Formula, Space group, Method, Result
Cl4Na, C2/m, ML-r²SCAN+rVV10 shifted to the HSE06 gap, index of refraction at 589 nm 1.9
MgP4Si2Zn, Pc, ML-r²SCAN+SOC, spin-splitting energy ΔE (VB) 0.0 meV
KInF4 (potassium tetrafluoroindate), Pbcn, ML-DFT (r2SCAN), phonon free energy at 100 K 40 meV per atom
AgAs2CsSi, Cmme, ML-r²SCAN+SOC, spin-splitting energy ΔE (VB) 0.0 meV
O16Pd3PtPu3Te, C2/m, ML-r²SCAN+U, energy separation to the next valence band of the same spin 0.09 eV
InPSe3Zn3, R3m, ML-r²SCAN+rVV10 and r²SCAN, maximum d_33 over all directions 1 pC/N
Na3Sn2Sb4As3Se16, Cc, ML-r²SCAN+rVV10 and r²SCAN, largest shear piezoelectric strain coefficient 35 pC/N
Mg11YZr, C2/m, ML-DFT (r2SCAN), resistivity × MFP along the best axis 18 ×10⁻¹⁶ Ω m²
BCu4Y5, P4/mmm, ML-DFT (r2SCAN), spin polarization ratio at the Fermi level 1 %
CoGe4Tl5Y3, Immm, ML-DFT (r2SCAN), Im ε_inter at ħω = 0.5 eV 60
C5PtRu21U2, I4/mmm, ML-DFT (r2SCAN), C12 201 GPa
Ca4F6O2, Cmmm, ML-r²SCAN+rVV10, universal anisotropy index A^U 1.1